* PtS (space group P42/mmc), V on Pt's site, in the growth that favours it most: ML-r2SCAN with HSE06 band edges (remark: further charges may be stable) formation energy with Fermi level at valence band top (charge +1) 0.48 eV
* La2CsPt3Si4 (space group #115): ML-DFT-r2SCAN resistivity times mean free path 18.0 ×10⁻¹⁶ Ω m²